Rough figures, taken from calculations and perturbed at random

Formula & Space group & System & Theory & Remark & Result \\
\hline
baddeleyite (ZrO2) & - & N_O substitution & approximate HSE06 & - & +5/+4 thermodynamic level (from VBM) 0.55 eV \\
4H-SiC & - & one Mg atom in place of a host Si atom in the first coordination shell of a single Mg atom replacing Si & approximate HSE06 & Mg_Si–Mg_Si(-4) may not be converged; Mg_Si–Mg_Si can rearrange into a lower defect & transition level above valence band (-3/-4) 2.8 eV \\
β-Si3N4 & - & complex of P replacing a Si atom and Ti on the Si site & approximate HSE06 & some electrons of P_Si–Ti_Si(-4) may be the host's own; P_Si–Ti_Si(-4) may not be converged; some electrons of P_Si–Ti_Si(-5) may be the host's own; P_Si–Ti_Si(-5) may not be converged & E(-4/-5) − E_VBM 5.97 eV \\
monoclinic HfO2 & - & nearest-neighbor pair of the Hf vacancy and Nb replacing a Hf atom & approximate HSE06 & Nb_Hf–v_Hf(-4) may not be converged; Nb_Hf–v_Hf(-5) may not be converged; Nb_Hf–v_Hf can rearrange into a lower defect; at or just beyond a band edge in HSE06 & location of ε(-4/-5) above the valence band edge 5.4 eV \\
cubic Y2O3 & Ia-3 & Cl_O substitution & approximate HSE06 & - & E(0/-1) − E_VBM 5.26 eV \\
alpha-Al2O3 & R-3c & Hf on Al's site next to N on O's site & approximate HSE06 & - & E(+2/+1) − E_VBM 1.25 eV \\